Compound	Symmetry	System	Method	Result
triclinic BaAg2SnSe3S	P1, #1	-	ML-r2SCAN+rVV10 and r2SCAN	ΣI_IR 1337 km/mol
Ce3Mg2Zr10Ru3Rh2	Pnma	-	ML-DFT (r2SCAN)	Debye temp. 279 K
triclinic C17H15FN2O5	P-1, #2	-	ML-hybrid DFT (HSE06)	estimated Eg^dir 3.44 eV
cubic Ni3B7O13Br	F-43c, #219	temperature: 300 K	ML-DFT (r2SCAN)	lattice thermal conductivity 2.13 W/m·K